Machine-learning estimates, not calculations

estimated HSE06 gives an O vacancy defect adjacent to interstitial Li (v_{O}–Li_{i}) in monoclinic HfO2 in P2_1/c, No. 14 a binding energy of the complex for (v_{O}–Li_{i})[3+] formed from v_{O}[2+] + Li_{i}[+] (isolated defects minus complex) of -0.17 eV.

ML-HSE06 predicts that Ge on Be's site next to interstitial H in wurtzite BeO in P63mc has a binding energy of the complex for neutral defects (isolated defects minus complex) of 2.05 eV.

surrogate HSE06 gives Ge on Mo's site next to Nb on Mo's site in 2H-MoS2 in P63/mmc (remark: shallow levels aren't counted) a charge-state transition level (-/2-) referenced to the VBM of 0.66 eV.

ML-estimated HSE06 predicts that Ca-site Al adjacent to Ca-site Si (AlCa–SiCa) in CaF2 in Fm-3m, No. 225 (remark: shallow levels aren't counted) has a charge-state transition level (3+/+) referenced to the VBM of 6.12 eV.

ML-predicted HSE06 gives O-site C adjacent to Ti-site P (CO–PTi) in rutile (TiO2) (remark: shallow levels aren't counted) a charge-state transition level (3+/-) referenced to the VBM of 2.71 eV.

ML-estimated HSE06 predicts that Ga-site Y adjacent to interstitial F (Y_{Ga}–F_{i}) in monoclinic Ga2O3 (remark: shallow levels aren't counted) has a charge-state transition level (+/0) referenced to the VBM of 0.45 eV.

surrogate r2SCAN gives vacancy-assisted diffusion of substitutional Mn on In sites in zinc-blende InP (q = -1) a migration barrier of 1.94 eV.

ML-predicted HSE06 predicts that Si-site Li adjacent to O-site N (LiSi–NO) in low quartz (SiO2) has a binding energy of the complex for (Li_{Si}–N_{O})[0] formed from Li_{Si}[0] + N_{O}[0] (isolated defects minus complex) of 3.64 eV.

ML-HSE06 gives Si-site Zn adjacent to interstitial O (Zn_{Si}–O_{i}) in β-Si3N4 (remark: shallow levels aren't counted) a charge-state transition level (0/-) under the CBM of 4.96 eV.

estimated HSE06 gives La-site Si adjacent to La-site W (SiLa–WLa) in A-type La2O3 (remark: shallow levels aren't counted) a charge-state transition level (+/0) under the CBM of 0.97 eV.

ML-estimated HSE06 predicts that Ga-site Al adjacent to interstitial K (Al_{Ga}–K_{i}) in wurtzite GaN has a binding energy of the complex for (Al_{Ga}–K_{i})[+] formed from Al_{Ga}[0] + K_{i}[+] (isolated defects minus complex) of 0.05 eV.

estimated HSE06 predicts that Cl on Si's site next to Sb on Si's site in diamond cubic Si in Fd-3m (remark: shallow levels aren't counted) has a charge-state transition level (2+/+) referenced to the VBM of 0.55 eV.

estimated HSE06 gives Si-site Ag adjacent to Si-site Zr (AgSi–ZrSi) in zinc-blende Si0.5Ge0.5 (alloy in an ordered configuration) a binding energy of the complex for Fermi energy at mid-gap (isolated defects minus complex) of 0.13 eV.

ML-predicted HSE06 gives Hf-site Al adjacent to Hf-site Ta (AlHf–TaHf) in HfSiO4 in I4_1/amd, No. 141 (remark: shallow levels aren't counted) a charge-state transition level (4-/5-) referenced to the VBM of 7.22 eV.

surrogate HSE06 gives P-site Te adjacent to Ga-site Y (TeP–YGa) in cubic GaP a binding energy of the complex for (Te_{P}–Y_{Ga})[+] formed from Te_{P}[+] + Y_{Ga}[0] (isolated defects minus complex) of -0.01 eV.

estimated r2SCAN gives vacancy-assisted diffusion of substitutional S on C sites in rock-salt TiC a migration barrier of 4.48 eV.